Formula & Space group & Case & Method & Remark & Result \\
\hline
Bi2RbP5O16 & Ama2, orthorhombic & - & ML-r2SCAN & - & hole mass 6.6 m0 \\
AuSrBaSb & P4/nmm, tetragonal & (112) surface & ML-r2SCAN & - & surface formation energy 0.51 J m-2 \\
indium phosphide/zinc selenide heterostructure, pseudomorphic on GaAs(001) & - & - & ML-HSE06 + spin-orbit coupling & this method failed a lab check & valence-band edge of InP above that of ZnSe 0.59 eV \\
Ga2Mg2SrN4 & P4/m, tetragonal & neutral Mg vacancy (VMg), magnesium chemical potential at its upper limit & ML-r2SCAN & - & formation energy 5.18 eV \\